Task: estimate the ML-r²SCAN result for Co<sub>4</sub>Mo<sub>3</sub> [C2/m].
Answer: average sound velocity 3.62 km s⁻¹

Task: estimate the ML-r²SCAN result for MgAg<sub>2</sub>ZnGa [P3m1].
Answer: average sound velocity 2.28 km s⁻¹

Task: estimate the ML-r²SCAN result for Sc2NO4(AsO4) [I-4m2].
Answer: average sound velocity 4.34 km s⁻¹

Q: What does ML-r²SCAN give for TiTa<sub>2</sub>B<sub>6</sub> [R-3m]?
A: The average sound velocity is 5.49 km s⁻¹.

Task: estimate the ML-r²SCAN result for La<sub>6</sub>C<sub>2</sub>PF<sub>3</sub> [C2/m].
Answer: average sound velocity 2.87 km s⁻¹

Task: estimate the ML-r²SCAN result for Hf<sub>4</sub>VMo<sub>5</sub> [P4/mmm].
Answer: average sound velocity 2.14 km s⁻¹

Q: What does ML-r²SCAN give for Ni8SiAs2 [C2/m]?
A: The average sound velocity is 2.68 km s⁻¹.

Q: What does ML-r²SCAN give for Sr<sub>3</sub>Ni<sub>2</sub>In<sub>7</sub> [P321]?
A: The average sound velocity is 2.19 km s⁻¹.

Q: What does ML-r2SCAN+rVV10 give for LaCuSSe [P2<sub>1</sub>/c]?
A: The average sound velocity is 2.76 km s⁻¹.

Q: What does ML-r2SCAN+rVV10 give for ZnGa<sub>2</sub>Te<sub>2</sub>SeS [P-1]?
A: The average sound velocity is 2.38 km s⁻¹.

Task: estimate the ML-r²SCAN result for Ti<sub>2</sub>PdNi [Amm2].
Answer: average sound velocity 2.73 km s⁻¹

Task: estimate the ML-r²SCAN result for ZrAl10Zn5InIr [Pnma].
Answer: average sound velocity 3.34 km s⁻¹

Q: What does ML-r²SCAN give for PdCu2Sb [P63/mmc]?
A: The average sound velocity is 1.85 km s⁻¹.

Task: estimate the ML-r2SCAN+rVV10 result for GaSnIrS<sub>2</sub> [P1].
Answer: average sound velocity 3.08 km s⁻¹

Q: What does ML-r²SCAN give for pseudo-hollandite TlCr<sub>5</sub>S<sub>8</sub>?
A: The average sound velocity is 3.25 km s⁻¹.

Task: estimate the ML-r²SCAN result for Ti<sub>3</sub>Al<sub>3</sub>In<sub>5</sub>Sb<sub>2</sub>Se<sub>11</sub> [P2<sub>1</sub>/m].
Answer: average sound velocity 2.01 km s⁻¹

Task: estimate the ML-r2SCAN+rVV10 result for Ba<sub>2</sub>CaIn<sub>2</sub>Bi<sub>4</sub> [C2/m].
Answer: average sound velocity 1.60 km s⁻¹

Q: What does ML-r²SCAN give for Tm3UMn2Fe5Si6 [Cmcm]?
A: The average sound velocity is 3.38 km s⁻¹.

Task: estimate the ML-r2SCAN+U result for Li<sub>2</sub>FeF<sub>4</sub> [Cmmm].
Answer: average sound velocity 3.29 km s⁻¹

Q: What does ML-r2SCAN+rVV10 give for Y6SnTe3Se2 [C2/m]?
A: The average sound velocity is 2.84 km s⁻¹.

Q: What does ML-r2SCAN+U give for Sr<sub>4</sub>ScCo<sub>3</sub>O<sub>12</sub> [Cm]?
A: The average sound velocity is 3.93 km s⁻¹.

Q: What does ML-r2SCAN+rVV10 give for Ba5PtSe4 [I4/mmm]?
A: The average sound velocity is 2.23 km s⁻¹.

Q: What does ML-r²SCAN give for Sc5MgZr2 [P-1]?
A: The average sound velocity is 3.22 km s⁻¹.

Task: estimate the ML-r2SCAN+rVV10 result for C<sub>12</sub>H<sub>11</sub>CuIBr<sub>3</sub>O [P-1].
Answer: average sound velocity 1.61 km s⁻¹